Task: estimate the ML-HSE06 hybrid DFT result for Mo2O3 (space group #163).
Answer: high-frequency relative permittivity 7.08

Task: estimate the ML-r2SCAN meta-GGA result for LaNi2Co2B (space group #35).
Answer: predicted E_gap 0.00 eV

Task: estimate the ML-HSE06 hybrid DFT result for C7H8O2S2 (space group #14).
Answer: predicted E_gap 3.52 eV

Task: estimate the ML-r2SCAN with HSE06's shift result for melt-quenched amorphous B24.8Hf9.6Al9.1O29.4N27.1 (remark: a learned potential made the glass; this method failed a lab check).
Answer: predicted E_Tauc 4.16 eV

Task: estimate the ML-r2SCAN meta-GGA result for SrPd4As2 (space group #65).
Answer: E_form -0.65 eV atom⁻¹

Task: estimate the ML-r2SCANh result for AlRe3O12 (space group R3).
Answer: high-frequency relative permittivity 2.60

Task: estimate the ML-HSE06 + spin-orbit coupling result for the GaAs1−xSbx (x = 0.3125)/InxGa1−xSb (x = 0.125) heterojunction grown on AlAs0.66Sb0.34(110) (remark: this method failed a lab check).
Answer: conduction band step from the first layer to the second layer 0.25 eV

Q: What does ML-r2SCAN meta-GGA give for melt-quenched amorphous Y-Si-Zr-O (cation ratio Y:Si:Zr = 66:25:9) (remark: a learned potential made the glass)?
A: The static relative permittivity εr is 15.3.

Q: What does ML-r2SCAN+rVV10 with HSE06 band edges give for Pd(001) on TiO2(110) (rutile structure)?
A: The barrier height ΦBn is 0.67 eV.

Q: What does ML-HSE06 hybrid DFT give for a (1-10)-oriented surface of Ni2RhO2(BO3) (space group #2) (from the bulk band edges)?
A: The ionization energy is 6.10 eV.

Q: What does ML-r2SCAN on a learned potential's paths give for vacancy-mediated Ti self-diffusion in TiSnP4Pb2O16 (space group #134) (ion charge: 3, path: the easiest)?
A: The activation energy for migration is 2.83 eV.

Q: What does ML-r2SCAN, quasi-harmonic to first order give for BeGaAlGeH4 (space group I-4)?
A: The direction-averaged linear expansion coefficient αL(300 K) computed with the r2SCAN functional is 13.2 ppm/K.

Task: estimate the ML-r2SCAN+rVV10 result for Cs2MnVS4 (space group #70) (at T = 300 K).
Answer: lattice thermal conductivity κ_pure of isotopically pure material 0.98 W/m·K

Task: estimate the ML-r2SCAN meta-GGA result for Mg5NiPd6 (space group #71).
Answer: Drude plasma energy ħΩ_p 4.43 eV

Q: What does ML-r2SCAN meta-GGA give for melt-quenched amorphous Al18.6Hf18.6O57.7N5 (remark: a learned potential made the glass)?
A: The static relative permittivity εr is 14.5.

Q: What does ML-r2SCAN meta-GGA give for a-ZrO2 with a crystalline OsC metal gate (remark: a learned potential made the glass; this method failed a lab check)?
A: The effective metal work function is 4.46 eV.

Q: What does ML-HSE06 hybrid DFT give for the (10-14) Si2C3H6 surface (space group #167) (from the bulk band edges)?
A: The ionization energy is 6.06 eV.

Q: What does ML-r2SCAN+rVV10 give for amorphous K44Si37B19 oxide (remark: a learned potential made the glass)?
A: The density ρ is 2.27 g cm⁻³.

Task: estimate the ML-r2SCAN with HSE06 band edges result for the Hf3Rh5/AlGaSb2 (001) metal-semiconductor junction (remark: this method failed a lab check).
Answer: barrier height ΦBn 0.51 eV

Q: What does ML-HSE06 + spin-orbit coupling give for the InAs/In0.4375Al0.5625As0.6875Sb0.3125 heterojunction grown on InAs(001) (remark: this method failed a lab check)?
A: The valence band step from the second layer to the first layer is -0.07 eV.

Q: What does ML-r2SCAN+rVV10 give for melt-quenched amorphous Te-In-Sn (19 at.% In and 12 at.% Sn, balance Te) (remark: a learned potential made the glass)?
A: The formation energy per atom is -0.15 eV atom⁻¹.

Q: What does ML-HSE06 on a learned potential's paths give for O migration by the vacancy mechanism in Ba2SrO3 (space group Fm-3m) (charge: -2, path: the easiest)?
A: The activation energy for migration is 0.84 eV.

Q: What does ML-r2SCAN meta-GGA give for the (111) SrRh2Pb2 surface (space group #129)?
A: The adsorption energy of H2O calculated with the r²SCAN functional is -0.73 eV.

Task: estimate the ML-r2SCAN+rVV10 result for melt-quenched amorphous Se-S-Ga (17 at.% S and 6 at.% Ga, balance Se) (remark: a learned potential made the glass).
Answer: density ρ 3.91 g cm⁻³

Task: estimate the ML-RPBE result for the (10-11) Co3Zn2Ga2 surface (space group #166).
Answer: adsorption energy of atomic sulfur at the GGA-RPBE level -1.30 eV

Q: What does ML-HSE06 hybrid DFT give for the (211) cubic Zn3N2 surface (from the bulk band edges)?
A: The ionization energy is 4.72 eV.

Task: estimate the ML-r2SCAN meta-GGA result for B-type Sm2O3.
Answer: E_form -3.74 eV atom⁻¹

Q: What does ML-r2SCAN meta-GGA give for a pair of Al_Ca and Ca_Al antisite defects in CaMg7Al5 (space group #44) (charge: 0)?
A: The close anti-site pair energy is 1.51 eV.

Q: What does ML-r2SCAN meta-GGA give for Mn3CuPo4 (space group #129)?
A: The Drude plasma energy ħΩ_p is 2.01 eV.

Q: What does ML-r2SCAN meta-GGA give for melt-quenched amorphous Si24.5Mg18.5O36.5N20.6 (remark: a learned potential made the glass)?
A: The formation energy per atom is -2.21 eV atom⁻¹.

Task: estimate the ML-r2SCAN+rVV10 result for the (001) Y4ZrN5 surface (space group #87).
Answer: surface formation energy 1.39 J/m2

Q: What does ML-r2SCAN meta-GGA give for dilute-limit Cr incorporation in face-centered cubic Rh?
A: The solution energy relative to the elemental solute is -0.57 eV.